crystal; theory; remark; formation energy [eV/atom]
a-Ti0.87P0.13; ML-DFT (r2SCAN); a learned potential made the glass; -0.29
non-crystalline B0.5Si0.3W0.2O1.95; ML-r2SCAN+rVV10; a learned potential made the glass; -2.54
non-crystalline Si0.8Ni0.11P0.06Co0.03; ML-DFT (r2SCAN); a learned potential made the glass; 0.15
non-crystalline Ta0.56Al0.44O2.06; ML-r2SCAN+rVV10; a learned potential made the glass; -3.09